Predictions of a model fitted to DFT for materials that may not exist:

Crystal	Symmetry	Functional	vF,rms [×10⁵ m/s]
Zn-Au-Ga compound Zn7Au2Ga	P3m1	ML-r²SCAN	11.1
La-Cu-Au-Sn compound La2CuAu4Sn	P-3m1	ML-r²SCAN	5.26
Mg2AlN (magnesium aluminum nitride)	Cmcm	ML-r²SCAN	8.5
Ba2CrMo2As3 (barium chromium molybdenum arsenide)	P-6m2	ML-r²SCAN	3.31
Ba3Sr7Y2	Cmmm	ML-r²SCAN	2.06
AgRu2B2 (silver ruthenium boride)	P4/mbm	ML-r²SCAN	3.93
Er-In-Ga-Bi compound Er2In2GaBi3	P63/mmc	ML-r²SCAN+rVV10	6.42
Hf-Ta-Co-Cu compound HfTaCo2Cu3	Fm-3m	ML-r²SCAN	3.21